crystal  symmetry  case  functional  remark  result
P2Te3  C2/m  -  ML-r²SCAN+rVV10  -  average lattice thermal conductivity κL at room temperature without isotope scattering (Boltzmann transport equation, r2SCAN) 1.47 W/(m K)
YLuTe3  P21/m  (10-2) surface, from the bulk band edges  ML-DFT-HSE06  -  E_vac − E_VBM 5.59 eV
crystalline Ta3AlC4/HfSiO4, interfacial oxygen 7 nm⁻²  -  -  ML-DFT-r2SCAN  a learned potential made the glass; this method failed a lab check  effective work function (EWF) 4.22 eV
YScP2S8  Cc  (010) facet  ML-DFT-r2SCAN  -  specific surface energy 0.25 J/m^2